These calculated values have been blurred a little, so none is exact

Task: estimate the approximate HSE result for the Sr(Hf)–La(Hf) complex in o-hafnium oxide (Pca2_1).
Answer: association energy for La(Hf)′ + Sr(Hf)′′ → (La(Hf)-Sr(Hf))′′′ (positive if bound) -0.22 eV

Task: estimate the approximate HSE result for the Zr(Ga)–Si(Ga) complex in beta-gallium oxide.
Answer: association energy for neutral defects (positive if bound) -0.01 eV